tetragonal ReV2B2 (P4/mbm) | ML-DFT-r2SCAN | G 223 GPa
P3_221 germanium dioxide (10-10) covered by P6_3/mmc chromium antimonide (10-10), fit 2 | ML-r2SCAN+rVV10 (remark: this method failed a lab check) | work of interfacial separation 1.8 J m-2
monoclinic Fe15Zr2Gd2N3O26 (C2/m) | ML-r2SCAN+rVV10 | bulk modulus 165 GPa
In0.8125Al0.1875As0.5625P0.4375/AlAs0.375Sb0.625 on InP(001) | ML-HSE06+SOC (remark: this method failed a lab check) | conduction band discontinuity ΔEc (positive if higher in AlAs0.375Sb0.625) 0.6 eV
orthorhombic Sc3VGa2Si2W (Cmmm), neutral point defect v_{Ga}, in the gallium-rich limit | ML-DFT-r2SCAN | formation energy 2.5 eV
amorphous Nb62Si38 oxynitride with 59% N | ML-r2SCAN+rVV10 (remark: a learned potential made the glass) | density 4.5 g/cc
I4/mmm WSi2(001) on P21/c Sr2B2O5(001) | ML-r2SCAN+rVV10 with HSE06 band edges (remark: this method failed a lab check) | n-type barrier height 1.7 eV
Ba3LaAlSiO8 (Pc) | ML-DFT-r2SCAN | ε_inf 3.5